Values estimated by a neural network for known or invented materials:

Bi₂Nb₄O₁₃ in Cmc2₁ was studied in ML-GW (G0W0@r2SCAN), where its estimated electronic band gap equals 3.85 eV.
Within ML-G0W0 with spin-orbit coupling, Hg₂MgTe₂S in Cmc2₁ is found to have an estimated electronic band gap of 1.15 eV.
Within ML-GW (G0W0@HSE06), Ag2HgSnSe4 in I-42m is found to have an estimated electronic band gap of 0.45 eV.
Within ML-HSE06+D3, ScAlAs₂ in I-42d is found to have an estimated electronic band gap of 1.95 eV.
Sr₂Ge₃O₈ in C2/m was studied in ML-GW (G0W0@r2SCAN), where its estimated electronic band gap equals 5.42 eV.
MgMo₃Te₃ in P6₃/m was studied in ML-HSE06 with spin-orbit coupling, where its estimated electronic band gap equals 0.00 eV.
Within ML-DD-RSH-CAM with spin-orbit coupling, RbBO₂ (rubidium metaborate) in Pbcm is found to have an estimated electronic band gap of 8.87 eV.
Mn3In3TiSbO12 in P1 was studied in ML-HSE06, where its estimated electronic band gap equals 2.10 eV.